Estimated by a model fitted to DFT

1. TaN(101̄1) (P6̄2m) on Ta(100) (Im3̄m): ML-r²SCAN+rVV10 ideal work of separation (W_sep) 3.9 J/m2
2. P42/mnm RuO2(110) on P-4m2 InGaSb2(100) [zincblende (110)]: ML-r²SCAN+rVV10 (remark: this method failed a lab check: work of separation) ideal work of separation (W_sep) 1.4 J/m2
3. InTe(100) (Fm3̄m) on Hf(0001) (P6₃/mmc): ML-r²SCAN+rVV10 ideal work of separation (W_sep) 2.2 J/m2
4. InTe(100) (Fm3̄m) on ZnGa₂Te₄(001) (I4̄): ML-r²SCAN+rVV10 (remark: this method failed a lab check: work of separation) ideal work of separation (W_sep) 0.7 J/m2